Task: estimate the ML-HSE06 hybrid DFT result for amorphous Si25Sb13Ge11Se42S9 (remark: a learned potential made the glass).
Answer: predicted E_gap (excl. tail states) 2.09 eV

Task: estimate the ML-r²SCAN+rVV10 with HSE06 band edges result for the Cu(100)/Cu2ZnSiS4(010) interface (remark: this method failed a lab check).
Answer: Schottky barrier height for electrons 1.32 eV

Q: What does ML-r2SCAN meta-GGA give for the (100) surface of CrNi3Co8Si4 in Pm-3m?
A: The γ_surf is 2.56 J/m^2.

Q: What does ML-r2SCAN meta-GGA give for the (102) surface of AgCuZnGeTe4 in I-4?
A: The γ_surf is 0.34 J/m^2.